Values estimated by a neural network

Within ML-r2SCAN+rVV10 with HSE06 band edges, Fm-3m KCl(110) on Cmc21 SrBi2Ta2O9(110) is found to have a valence band lineup (KCl measured from SrBi₂Ta₂O₉) of -0.65 eV. Within ML-r2SCAN+rVV10 with HSE06 band edges, Ia-3 AgSbF6(110) on Immm CsS(011) is found to have a valence band lineup (AgSbF₆ measured from CsS) of -2.77 eV. Within ML-r2SCAN+rVV10 with HSE06 band edges, a film of P6₃/mmc BaAgSb(0001) on Fm3̄m MgO(100) is found to have a valence band lineup (BaAgSb measured from MgO) of 4.97 eV. P63mc PbI2(0001) [4H polytype] on Fm-3m TbN(100) was studied in ML-r2SCAN+rVV10 with HSE06 band edges (remark: 4f levels left out), where its valence band lineup (PbI₂ measured from TbN) equals -2.33 eV.